AgIIn<sub>2</sub>Se<sub>3</sub> (space group Cm) by ML-r2SCAN+SOC → conduction-band spin splitting 0 meV
Bi<sub>2</sub>CdP<sub>4</sub>Sn (space group Pnna), cadmium antisite on the bismuth site, in the growth regime where the defect forms most readily by ML-r2SCAN with HSE06 band edges (remark: further charges may be stable) → E<sub>f</sub>(q = +1, E<sub>F</sub> = E<sub>VBM</sub>) 0.9 eV
Ti3Ag2Ge3 (space group P21/m) by ML-r²SCAN → stiffness coefficient c<sub>33</sub> 179 GPa
In<sub>6</sub>IrY<sub>2</sub> (space group P-62m) by ML-r2SCAN+rVV10 → minimum unscreened ħω_p over polarizations 3.4 eV